Estimates, from a fitted model

# ML-estimated Debye temperature θ_D [K]; ML-estimated thermal conductivity [W/(m K)]; ML-estimated hardness [gigapascals]; ML-estimated atomic volume [Å³]; ML-estimated formation enthalpy [eV per atom]
SrSm0.17Fe0.83Ge = 252 1.7 3.99 23.7 -0.46
Lu0.9Cu6Si5.2Sn0.8 = 381 33 7.4 14.79 -0.21
V2S3 = 412 3.1 5.4 16.32 -1.1
Au4Ge3 = 166 21 2.65 18.31 0.02
Nb0.06Ti0.94Se2 = 228 3.4 1.48 21.7 -1.2
NaNi2Se2 = 226 4.8 1.64 18.24 -0.56
LiPd2P = 249 28 4.19 13.78 -0.66
Al8Cr17Fe17Co17Pd33Au8 = 333 14 3.05 13.75 -0.20
Na2TiSi3H2O10 = 520 2.1 5.9 11.83 -2.6
AgGaNdNiSi2 = 356 18 5.9 17.33 -0.56
Bi3Te4 = 158 5.6 1.06 34.1 -0.16
Pt5SnSi (P4/mmm) = 257 19 3.75 15.56 -0.56
Ir0.55Au0.45 = 246 35 2.26 15.41 0.24
VTi9TcGe3Rh3 = 414 3.1 8.3 15.24 -0.66
KOsO3 = 414 8 6.9 12.69 -1.5
La0.9Ce0.1 = 136 8 0.474 37.2 -0.05